Estimated by a model fitted to DFT

- polar orthorhombic HfO2, Li_i-Li_i complex: ML-estimated HSE06 (remark: shallow levels aren't counted) ε(0/-2) above the valence band maximum 5.65 eV